In–Sb–Se glass (26 at.% In, 44 at.% Sb and 30 at.% Se) was studied in ML-r2SCAN+rVV10 (remark: a learned potential made the glass), where its formation energy equals -0.19 eV/atom.

Mg<sub>0.55</sub>Ta<sub>0.45</sub>O<sub>x</sub> glass was studied in ML-r2SCAN+rVV10 (remark: a learned potential made the glass), where its formation energy equals -3.03 eV/atom.

W<sub>0.69</sub>Si<sub>0.26</sub>Zr<sub>0.05</sub>O<sub>x</sub> glass was studied in ML-r2SCAN+rVV10 (remark: a learned potential made the glass), where its formation energy equals -2.42 eV/atom.

Within ML-r2SCAN+rVV10, B<sub>0.65</sub>Al<sub>0.21</sub>Zn<sub>0.14</sub>O<sub>x</sub> glass (remark: a learned potential made the glass) is found to have a formation energy of -2.56 eV/atom.

zirconium tin titanium oxide glass (Sn/(Zr+Sn+Ti) = 0.33, Ti/(Zr+Sn+Ti) = 0.12) was studied in ML-r2SCAN+rVV10 (remark: a learned potential made the glass), where its formation energy equals -3.00 eV/atom.

Within ML-r2SCAN+rVV10, amorphous As20Ga21Ag44S15 (remark: a learned potential made the glass) is found to have a formation energy of -0.02 eV/atom.

Within ML-r2SCAN+rVV10, As–Te glass (4 at.% As and 96 at.% Te) (remark: a learned potential made the glass) is found to have a formation energy of 0.13 eV/atom.

Within ML-r2SCAN+rVV10, amorphous La29Al26Hf25Nb20 oxide (remark: a learned potential made the glass) is found to have a formation energy of -3.45 eV/atom.

Al<sub>0.44</sub>Hf<sub>0.31</sub>Sr<sub>0.25</sub>O<sub>x</sub> glass was studied in ML-r2SCAN+rVV10 (remark: a learned potential made the glass), where its formation energy equals -3.44 eV/atom.

Cu–Co–Fe glass (49 at.% Cu, 32 at.% Co and 19 at.% Fe) was studied in ML-DFT (r2SCAN) (remark: a learned potential made the glass), where its formation energy equals 0.15 eV/atom.

Within ML-r2SCAN+rVV10, InHfO<sub>x</sub> glass (In:Hf = 81:19) (remark: a learned potential made the glass) is found to have a formation energy of -2.20 eV/atom.

Ti<sub>0.69</sub>Al<sub>0.13</sub>Si<sub>0.12</sub>Sr<sub>0.06</sub>O<sub>x</sub> glass was studied in ML-r2SCAN+rVV10 (remark: a learned potential made the glass), where its formation energy equals -3.26 eV/atom.

Within ML-r2SCAN+rVV10, amorphous Y89Lu11 oxynitride with 50% N (remark: a learned potential made the glass) is found to have a formation energy of -2.63 eV/atom.

amorphous Al62Hf31Ta7 oxide was studied in ML-r2SCAN+rVV10 (remark: a learned potential made the glass), where its formation energy equals -3.38 eV/atom.

amorphous Si64Al23B13 oxide was studied in ML-r2SCAN+rVV10 (remark: a learned potential made the glass), where its formation energy equals -2.94 eV/atom.

Within ML-r2SCAN+rVV10, W<sub>0.72</sub>Zn<sub>0.17</sub>Sn<sub>0.11</sub>O<sub>x</sub> glass (remark: a learned potential made the glass) is found to have a formation energy of -2.15 eV/atom.

Within ML-r2SCAN+rVV10, silicon-boron-carbon-nitrogen glass (38 at.% Si, 19 at.% B, 29 at.% C and 14 at.% N, mass density 2.329 g cm⁻³) (remark: a learned potential made the glass) is found to have a formation energy of 0.00 eV/atom.

K–Te–Se glass (26 at.% K, 54 at.% Te and 20 at.% Se) was studied in ML-r2SCAN+rVV10 (remark: a learned potential made the glass), where its formation energy equals -0.27 eV/atom.

Within ML-r2SCAN+rVV10, Sb–Se–S glass (63 at.% Sb, 24 at.% Se and 13 at.% S) (remark: a learned potential made the glass) is found to have a formation energy of -0.05 eV/atom.

Within ML-r2SCAN+rVV10, amorphous Hf65Zr19Sr16 oxide (remark: a learned potential made the glass) is found to have a formation energy of -3.69 eV/atom.

Within ML-r2SCAN+rVV10, amorphous Zn87Al13 oxide (remark: a learned potential made the glass) is found to have a formation energy of -1.79 eV/atom.

Ge-Al-O-N glass (cation ratio Ge:Al = 68:32, N/(N+O) = 0.22) was studied in ML-r2SCAN+rVV10 (remark: a learned potential made the glass), where its formation energy equals -1.80 eV/atom.

Within ML-r2SCAN+rVV10, Hf<sub>0.45</sub>Si<sub>0.25</sub>Al<sub>0.19</sub>Zr<sub>0.11</sub>O<sub>x</sub> glass (remark: a learned potential made the glass) is found to have a formation energy of -3.42 eV/atom.

Co–Ti glass (83 at.% Co and 17 at.% Ti) was studied in ML-DFT (r2SCAN) (remark: a learned potential made the glass), where its formation energy equals -0.02 eV/atom.